Estimated by a model fitted to DFT

formula & functional & remark & work of separation W$_{sep}$ [J m-2] \\
\hline
Hf$_{5}$Al$_{3}$N(0001)/NiTe$_{2}$(0001) interface & estimated r2SCAN+rVV10 & - & 2.3 \\
ZrSi$_{2}$(001)/CaWO$_{4}$(001) interface & estimated r2SCAN+rVV10 & this method failed a lab check: work of separation & 0.8 \\
FeP$_{2}$(001)/NiPS$_{3}$(001) interface & estimated r2SCAN+rVV10 & - & 0.9 \\
Ag$_{2}$GeS$_{3}$(010)/trigonal Pr$_{2}$O$_{3}$(0001) interface & estimated r2SCAN+rVV10 & - & 1.1 \\
Pt$_{3}$Sn(111)–AlF$_{3}$(11$\bar{2}$0) interface & estimated r2SCAN+rVV10 & this method failed a lab check: a work of adhesion's change between two substrates & 0.3 \\
Hf(10$\bar{1}$1)/HoHg(100) interface & estimated r2SCAN+rVV10 & - & 2.9 \\
Al(001)–TiSi-terminated Ti$_{5}$Si$_{3}$(0001) interface & estimated r2SCAN+rVV10 & this method has passed no lab check, and failed one on pairs that react & 2.4 \\
LaSe(100)/Fe$_{3}$O$_{4}$(100) interface & estimated r2SCAN+rVV10 & - & 2 \\
ErMg(100)/YSe(100) interface & estimated r2SCAN+rVV10 & - & 1.5 \\
I-42d CuInSe2(110) on I-42d ZnGeAs2(110) & estimated r2SCAN+rVV10 & - & 1.3 \\
BiI$_{3}$(0001)/YNbO$_{4}$(22$\bar{1}$) interface & estimated r2SCAN+rVV10 & - & 0.3 \\
LaGa$_{2}$(0001)/Y$_{2}$C(0001) interface & estimated r2SCAN+rVV10 & - & 2.8 \\
Fd-3m ScNi2(110) on P6222 NbGe2(10-10) & estimated r2SCAN+rVV10 & - & 4.1 \\
SnF$_{3}$(100)/CuRhO$_{2}$(01$\bar{1}$2) interface & estimated r2SCAN+rVV10 & - & 0.7 \\
ScPd$_{3}$(100)/Hf$_{5}$Ge$_{3}$(10$\bar{1}$0) interface & estimated r2SCAN+rVV10 & - & 4.2 \\
PaIr$_{3}$(100)/HfIr$_{3}$(110) interface & estimated r2SCAN+rVV10 & - & 5.4 \\
Zr$_{3}$AlN(021)/Tl(10$\bar{1}$0) interface & estimated r2SCAN+rVV10 & - & 2 \\
cubic TaN(100)/LaMg$_{2}$(111) interface & estimated r2SCAN+rVV10 & - & 2.1 \\
V(110)/SrBi$_{2}$Ta$_{2}$O$_{9}$(100) interface & estimated r2SCAN+rVV10 & this method failed a lab check: work of separation & 4.6 \\
Co$_{2}$MnSn(110)/PtSi(101) interface & estimated r2SCAN+rVV10 & - & 3.1 \\
CoAl(110) on Si-ended Mo3Si(110) (A15 structure) & estimated r2SCAN+rVV10 & this method has passed no lab check, and failed one on pairs that react & 3.7 \\
Bi(0001)–Li$_{2}$O(111) interface & estimated r2SCAN+rVV10 & this method failed a lab check: a work of adhesion's change between two substrates & 0.3 \\